Estimates for ideal, clean interfaces

crystal  theory  remark  work of separation [J m-2]
ZnGa$_2$O$_4$ (100) on top of Ba$_2$BiSbO$_6$ (01$\bar{1}$2)  estimated r2SCAN+rVV10  -  1.92
Ir (100) on top of TiSb$_2$ (110)  estimated r2SCAN+rVV10  -  4.16
TaNi$_3$ (010) on top of CaIn$_2$P$_2$ (10$\bar{1}$0)  estimated r2SCAN+rVV10  this method failed a lab check: work of separation  2.69
V$_3$B$_2$ (110) on top of Cr (110)  estimated r2SCAN+rVV10  -  6.52
CoSn$_2$ (100) on top of V$_2$O$_5$ (001)  estimated r2SCAN+rVV10  this method failed a lab check: work of separation  0.88
ZrB$_2$ (10$\bar{1}$1) on top of cubic NbN (100)  estimated r2SCAN+rVV10  -  2.66
ThGe (100) on top of Re (10$\bar{1}$0)  estimated r2SCAN+rVV10  -  3.82
VN (100) on top of LuIr$_2$ (100)  estimated r2SCAN+rVV10  -  2.48
BaO (100) on top of CdUO$_4$ (010)  estimated r2SCAN+rVV10  -  0.51
Nb (110)/TiSi-terminated Ti$_5$Si$_3$ (10$\bar{1}$1) stack  estimated r2SCAN+rVV10  this method has passed no lab check, and failed one on pairs that react  3.67
Rb$_2$S$_3$ (010) on top of MgGeN$_2$ (010)  estimated r2SCAN+rVV10  -  1.04
SnO$_2$ (101) on top of Sr$_4$P$_2$O (101)  estimated r2SCAN+rVV10  -  1.74
V$_2$C (110) on top of Ca$_2$Ge (001)  estimated r2SCAN+rVV10  this method failed a lab check: work of separation  2.35
P63/mmc Os(10-10) on I41/amd Mg2NF(001)  estimated r2SCAN+rVV10  this method failed a lab check: work of separation  2.04
MnPt (001) on top of BaCu$_4$S$_3$ (010)  estimated r2SCAN+rVV10  this method failed a lab check: work of separation  1.47
NdCd (110) on top of RuAl (110)  estimated r2SCAN+rVV10  -  3.21
Nb (110)/Ta$_2$Si (112) stack  estimated r2SCAN+rVV10  this method has passed no lab check, and failed one on pairs that react  4.38
LaRh (111) on top of Ta$_2$C (01$\bar{1}$1)  estimated r2SCAN+rVV10  -  2.97
Ir$_2$P (111) on top of monoclinic BiVO$_4$ (11$\bar{1}$)  estimated r2SCAN+rVV10  this method failed a lab check: work of separation  1.04
HfB$_2$ (10$\bar{1}$1) on top of NdS (100)  estimated r2SCAN+rVV10  -  1.68
Y$_3$Ge$_4$ (001) on top of MgGeP$_2$ (110)  estimated r2SCAN+rVV10  this method failed a lab check: work of separation  1.61
YSe (100) on top of ZrSi (001)  estimated r2SCAN+rVV10  -  1.27
Pd$_4$S (001) on top of NdGa$_2$ (0001)  estimated r2SCAN+rVV10  -  3.85
Ta (110) on top of cubic SrZrO$_3$ (110)  estimated r2SCAN+rVV10  this method failed a lab check: work of separation  2.26
ZnGeO$_3$ (0001) on top of As$_2$O$_5$ (101)  estimated r2SCAN+rVV10  -  0.92
TaSi$_2$ (0001) on top of YPt$_3$ (100)  estimated r2SCAN+rVV10  -  4.93
NaYS$_2$ (10$\bar{1}$4) on top of Bi$_2$Al$_4$O$_9$ (010)  estimated r2SCAN+rVV10  -  0.52
hexagonal CdSe (11$\bar{2}$0) on top of ZrMo$_2$O$_8$ (20$\bar{1}$)  estimated r2SCAN+rVV10  -  0.47
FeGa$_3$ (111) on top of BaAgP (0001)  estimated r2SCAN+rVV10  -  1.28
NbRu (101) on top of Rb$_2$HgO$_2$ (001)  estimated r2SCAN+rVV10  this method failed a lab check: work of separation  0.38
Os (0001)/ZrC (110) stack  estimated r2SCAN+rVV10  this method has passed no lab check, and failed one on pairs that react  4.8
Mg(0001) on Ta-ended TaB2(0001) (aluminium diboride structure)  estimated r2SCAN+rVV10  this method has passed no lab check, and failed one on pairs that react  3.02